Estimates, from a fitted model

compound | ML-estimated Debye temperature [K]
RhO₆ = 260
AlSiTe₃ = 190
Ir₃P₁₄ = 490
Sn₀.₂Pb₀.₈Se₀.₉₅S₀.₀₅ = 180
F₃P = 160
ZnErCuS3 [Cmcm] = 290
PtCuGe₄ = 290
Li₃CeYBi₃ = 210
ZrPtSe₄ = 200